Within ML-r2SCAN+rVV10 with HSE06 band edges, the trigonal MgBr₂(0001)/cubic BeSe(110) heterojunction, fit 2 is found to have a barrier height for holes going from MgBr₂ to BeSe of -1.55 eV.

Within ML-r2SCAN+rVV10 with HSE06 band edges, the orthorhombic AlInN₂(010) [wurtzite (10-10)]/rhombohedral BaTiO₃(112̄0) heterojunction is found to have a barrier height for holes going from AlInN₂ to BaTiO₃ of 1.84 eV.